Output of a DFT surrogate for possibly hypothetical materials (not calculations)

When Ta migration by the vacancy mechanism in Ta2WTe6 (C2/m) (path: the easiest) is calculated with ML-r2SCAN on a learned potential's paths, the migration energy barrier is 1.9 eV.
When vacancy-mediated niobium self-diffusion in Nb2Co2Ir (#127) (path: the easiest) is calculated with ML-r2SCAN on a learned potential's paths, the migration energy barrier is 2.1 eV.
We ran ML-r2SCAN on a learned potential's paths on iron hopping between interstitial positions in Fe4Al3Ge (#47) (path: the easiest) and found that its migration energy barrier is 0.6 eV.
When tin hopping between interstitial positions in SrGa3Sn (#44) (path: the easiest) is calculated with ML-r2SCAN on a learned potential's paths, the migration energy barrier is 0.2 eV.
We ran ML-HSE06 on a learned potential's paths on vacancy-mediated strontium self-diffusion in Sr3Al2P4 (#15) (ion charge: 2, path: the easiest) and found that its migration energy barrier is 0.9 eV.
We ran ML-r2SCAN on a learned potential's paths on arsenic hopping between interstitial positions in Mg2GaAs (#166) (path: the easiest) and found that its migration energy barrier is 0.6 eV.
When vacancy-mediated calcium self-diffusion in Ca5Nb4O15 (#165) (ion charge: 2, path: the easiest) is calculated with ML-r2SCAN on a learned potential's paths, the migration energy barrier is 0.8 eV.
We ran ML-HSE06 on a learned potential's paths on vacancy-mediated sodium self-diffusion in Na5TaO5 (#15) (ion charge: 2, path: the easiest) and found that its migration energy barrier is 0.5 eV.
When calcium hopping between interstitial positions in Ca5Sn2As6 (#55) (ion charge: 2, path: the easiest) is calculated with ML-r2SCAN+rVV10 on a learned potential's paths, the migration energy barrier is 0.7 eV.
When aluminum hopping between interstitial positions in Zr2Al3TlTe7O3 (#9) (ion charge: 3, path: the easiest) is calculated with ML-HSE06 on a learned potential's paths, the migration energy barrier is 1.0 eV.
We ran ML-HSE06 on a learned potential's paths on vacancy-mediated strontium self-diffusion in SrO2 (#139) (ion charge: 2, path: the easiest) and found that its migration energy barrier is 1.2 eV.
We ran ML-r2SCAN on a learned potential's paths on N migration by the vacancy mechanism in Ti7NbN8 (Fm-3m) (path: the easiest) and found that its migration energy barrier is 3.3 eV.
We ran ML-HSE06 on a learned potential's paths on Sc migration by the vacancy mechanism in InScN2 (Pna21) (charge: 3, path: the easiest) and found that its migration energy barrier is 1.9 eV.
When vacancy-mediated barium self-diffusion in Ba5Sn2As6 (#55) (ion charge: 2, path: the easiest) is calculated with ML-r2SCAN+rVV10 on a learned potential's paths, the migration energy barrier is 0.7 eV.
When vacancy-mediated scandium self-diffusion in SrScRhO4 (#148) (ion charge: 2, path: the easiest) is calculated with ML-r2SCAN on a learned potential's paths, the migration energy barrier is 1.9 eV.
We ran ML-r2SCAN+U on a learned potential's paths on Zn migration by the vacancy mechanism in Hf2TiV6Zn3O20 (Cmcm) (charge: 2, path: the easiest) and found that its migration energy barrier is 1.1 eV.
When vacancy-mediated magnesium self-diffusion in ordered MgTe0.125Se0.875 (#216) (ion charge: 2, path: the easiest) is calculated with ML-HSE06 on a learned potential's paths, the migration energy barrier is 0.8 eV.
When Co migration by the vacancy mechanism in CaMnCoC2 (I-4m2) (path: the easiest) is calculated with ML-r2SCAN on a learned potential's paths, the migration energy barrier is 2.5 eV.
When vacancy-mediated oxygen self-diffusion in ZrWO5 (#129) (ion charge: -2, path: the easiest) is calculated with ML-HSE06 on a learned potential's paths, the migration energy barrier is 0.7 eV.
We ran ML-r2SCAN on a learned potential's paths on vacancy-mediated magnesium self-diffusion in MgB4 (#62) (path: the easiest) and found that its migration energy barrier is 0.5 eV.
When O migration by the vacancy mechanism in Sr3Zr2O7 (I4/mmm) (charge: -2, path: the easiest) is calculated with ML-r2SCAN on a learned potential's paths, the migration energy barrier is 0.6 eV.
We ran ML-r2SCAN+rVV10 on a learned potential's paths on As migration by the vacancy mechanism in Sn3Bi2As6 (R-3m) (path: the easiest) and found that its migration energy barrier is 0.8 eV.
When vacancy-mediated cobalt self-diffusion in In2CoGe3P2N5 (#33) (ion charge: 3, path: the easiest) is calculated with ML-r2SCAN on a learned potential's paths, the migration energy barrier is 2.4 eV.
When Cr migration by the interstitial mechanism in CaCrC (P4/nmm) (path: the easiest) is calculated with ML-r2SCAN on a learned potential's paths, the migration energy barrier is 1.0 eV.